Ca3Al2Si3O12 (Pm), at 300 kelvin by ML-r2SCAN → k_L (no isotope scattering) 7 W/mK
R-3c Ti2O3(01-12) on Fd-3m C(100), fit 3 by ML-r²SCAN+rVV10 (remark: this method failed a lab check) → interface separation energy 3.5 J/m^2